Estimates, from a fitted model

ML-estimated linear thermal expansion coefficient [ppm/°C]
Fe2ZnS4, 10.5
Pb0.9Cd0.1Te, 20.6
Mg2BS6, 13.1
ZnErB5O10, 5.6
AgLaO2, 4.5
AlFePO, 10.7
Ir0.06Pt0.94, 8.8
O4PbTi, 5.6
Y3SBr3O8, 19.0
Mg2Ge2As3F27, 21.3
In3H9C15O4, 26.3
AlTi2B, 9.0
Si0.05Ge0.95, 6.5
zinc hydride (ZnH2), 22.7
Ru6Mg, 8.1
SmCsSrF6, 21.3